# Predictions of a model fitted to DFT for known or invented materials (not first-principles results)

## Al2B6Ni20V (F-43m)
ML-DFT (r2SCAN) results
phonon-limited resistivity at 300 K: 44.7 μΩ cm

## Ti3AlC (Pm-3m)
ML-DFT (r2SCAN) results
phonon-limited resistivity at 300 K: 41.3 μΩ cm

## AuBe4Ge3Ir (P6/mmm)
ML-DFT (r2SCAN) results
phonon-limited resistivity at 300 K: 20.3 μΩ cm

## LaMgZn2 (Fm-3m)
ML-DFT (r2SCAN) results
phonon-limited resistivity at 300 K: 20.2 μΩ cm

## As4ErHf6Ni4Se2 (P42/mnm)
ML-DFT (r2SCAN) results
phonon-limited resistivity at 300 K: 49 μΩ cm

## Fe6Si5Ti (Immm)
ML-DFT (r2SCAN) results
phonon-limited resistivity at 300 K: 24.2 μΩ cm

## Ag6Mg12SnZn2 (Cm)
ML-PBEsol + spin-orbit coupling results
phonon-limited resistivity at 300 K: 14.8 μΩ cm

## Zn3Ag2Ir9Pt14 (Pm-3m)
ML-DFT (r2SCAN) results
phonon-limited resistivity at 300 K: 28.7 μΩ cm